Estimates from a network trained on simulations for real and hypothetical materials (not first-principles results):

| Crystal | Space group | Case | Functional | Remark | (+/0) donor level above the valence band [eV] |
|---|---|---|---|---|---|
| orthorhombic AuSiNS | Pbca | Siᵢ | ML-r2SCAN with HSE06 band edges | further charges may be stable | 1.48 |
| tetragonal Cu₂BaS₂ | I4₁/amd | Ba_Cu | ML-r2SCAN+rVV10 with HSE06 band edges | further charges may be stable | 2.28 |
| MgO | P63mc | interstitial Li | ML-hybrid DFT (HSE06) | further charges may be stable | 5.43 |
| monoclinic ordered Al₀.₁₂₅Ga₀.₈₇₅N | Cm | Ta_Al | ML-r2SCAN with HSE06 band edges | further charges may be stable | 3.35 |
| CuMgVO4 | Cmcm | Mg on Cu's site | ML-hybrid DFT (HSE06) | further charges may be stable | 1.37 |
| Sr4Cu2O7 | P21/c | F on O's site | ML-hybrid DFT (HSE06) | further charges may be stable | 0.92 |
| Mg3Ga9S2N9O | P-62c | Al on Mg's site | ML-r2SCAN with HSE06 band edges | further charges may be stable | 2.83 |
| monoclinic HgAg₄Ge₂S₇ | Cc | Sr_Ag | ML-hybrid DFT (HSE06) | further charges may be stable | 1.61 |
| hexagonal Ge | P6₃/mmc | Ru_Ge | ML-r2SCAN with HSE06 band edges | further charges may be stable | 0.01 |
| triclinic Mo₄Gd₃O₁₆Cl | P1̄ | V_O | ML-hybrid DFT (HSE06) | further charges may be stable | 3.77 |
| orthorhombic PtNiZnMgS₄ | Pmm2 | In_Zn | ML-hybrid DFT (HSE06) | further charges may be stable | 1.31 |
| monoclinic Sn₃BSe₄ | P2₁/c | V_Se | ML-DD-RSH-CAM | further charges may be stable | 0.51 |